{"formula": "P4/nmm NdSF(001) on C2/c LuNbO4(010)", "xc": "ML-r²SCAN+rVV10 with HSE06 band edges", "remark": "4f levels left out", "conduction band discontinuity ΔE_c (positive if higher in NdSF) [eV]": -1.25}
{"formula": "P4/nmm PrOI(001) on P-3m1 Pr2O3(0001)", "xc": "ML-r²SCAN+rVV10 with HSE06 band edges", "remark": "4f levels left out", "conduction band discontinuity ΔE_c (positive if higher in PrOI) [eV]": -1.34}
{"formula": "film of BaSe(100) on AgLaOS(001)", "xc": "ML-r²SCAN+rVV10 with HSE06 band edges", "conduction band discontinuity ΔE_c (positive if higher in BaSe) [eV]": -0.30}
{"formula": "film of Zn₂PN₃(100) on MgV₂O₆(001)", "xc": "ML-r²SCAN+rVV10 with HSE06 band edges", "conduction band discontinuity ΔE_c (positive if higher in Zn₂PN₃) [eV]": 2.12}
{"formula": "film of Na₃As(101̄1) on BaTe(100)", "xc": "ML-r²SCAN+rVV10 with HSE06 band edges", "conduction band discontinuity ΔE_c (positive if higher in Na₃As) [eV]": -0.31}
{"formula": "film of cubic HfO₂(110) on SiB₃(110)", "xc": "ML-r²SCAN+rVV10 with HSE06 band edges", "conduction band discontinuity ΔE_c (positive if higher in HfO₂) [eV]": 0.17}
{"formula": "I41/amd NbBO4(110) on C2/m MnPS3(001)", "xc": "ML-r²SCAN+rVV10 with HSE06 band edges", "conduction band discontinuity ΔE_c (positive if higher in NbBO₄) [eV]": -1.16}
{"formula": "film of NaBr(100) on ZnCr₂O₄(100)", "xc": "ML-r²SCAN+rVV10 with HSE06 band edges", "conduction band discontinuity ΔE_c (positive if higher in NaBr) [eV]": 0.50}
{"formula": "film of MgGeN₂(010) on monoclinic Ga₂O₃(100)", "xc": "ML-r²SCAN+rVV10 with HSE06 band edges", "conduction band discontinuity ΔE_c (positive if higher in MgGeN₂) [eV]": 1.37}
{"formula": "Ibam Na3AgO2(001) on F-43m CuI(100)", "xc": "ML-r²SCAN+rVV10 with HSE06 band edges", "conduction band discontinuity ΔE_c (positive if higher in Na₃AgO₂) [eV]": -0.03}
{"formula": "film of Ca₃GeO(121) on RuSb₂(010)", "xc": "ML-r²SCAN+rVV10 with HSE06 band edges", "conduction band discontinuity ΔE_c (positive if higher in Ca₃GeO) [eV]": 0.80}
{"formula": "film of PbS(100) on cubic PbTiO₃(100)", "xc": "ML-r²SCAN+rVV10 with HSE06 band edges", "conduction band discontinuity ΔE_c (positive if higher in PbS) [eV]": -0.48}
{"formula": "film of Si(100) on CuAlTe₂(001), fit 2", "xc": "ML-r²SCAN+rVV10 with HSE06 band edges", "conduction band discontinuity ΔE_c (positive if higher in Si) [eV]": -0.97}
{"formula": "film of MgSiN₂(010) on Cs₂SnCl₆(100)", "xc": "ML-r²SCAN+rVV10 with HSE06 band edges", "conduction band discontinuity ΔE_c (positive if higher in MgSiN₂) [eV]": 3.42}
{"formula": "film of KTaO₃(110) on SrSnO₃(010)", "xc": "ML-r²SCAN+rVV10 with HSE06 band edges", "conduction band discontinuity ΔE_c (positive if higher in KTaO₃) [eV]": -0.61}
{"formula": "film of CuGaO₂(011̄2) on AgInS₂(101)", "xc": "ML-r²SCAN+rVV10 with HSE06 band edges", "conduction band discontinuity ΔE_c (positive if higher in CuGaO₂) [eV]": 0.93}